Rough figures, taken from calculations and perturbed at random

compound	symmetry	case	functional	remark	result
aluminum nitride (AlN)	-	complex of substitutional Ge on the Al site and substitutional B on the Al site	approximate HSE06	-	pairing energy (neutral pair from neutral constituents, energy cost of separating the pair) 0.13 eV
monoclinic hafnium oxide	P21/c	complex of substitutional Nb on the Hf site and substitutional Lu on the Hf site	approximate HSE06	-	pairing energy (Lu(Hf)′ + Nb(Hf)′ -> (Lu(Hf)-Nb(Hf))′′, energy cost of separating the pair) -0.03 eV
zinc-blende InP	F-43m	Mg on In's site next to a vacancy of P	approximate HSE06	-	pairing energy (Mg(In)′ + V(P)^• -> (Mg(In)-V(P))^×, energy cost of separating the pair) 0.63 eV
wurtzite ZnO	P63mc	S on O's site next to Sn on Zn's site	approximate HSE06	the host may rearrange around S_O(+2)	pairing energy (EF at the VBM, energy cost of separating the pair) -0.46 eV
silicon (Si)	-	complex of an interstitial H atom and Pt on a lattice site	approximate HSE06	-	pairing energy (neutral pair from neutral constituents, energy cost of separating the pair) 1.97 eV
gallium nitride (GaN)	-	complex of substitutional Fe on the Ga site and substitutional C on the Ga site	approximate HSE06	-	E(0/+) - E_VBM 1.78 eV
La2O3	P-3m1	Co migration by the interstitial mechanism, hexagonal, charge 0, unpaired electrons: 1	approximate HSE06	-	energy barrier for migration within the (0 0 1) plane 0.27 eV
SnO2	P42/mnm	Ag migration by the interstitial mechanism, rutile, charge +2, unpaired electrons: 1	approximate HSE06	-	migration energy barrier along the [0 0 1] direction 0.31 eV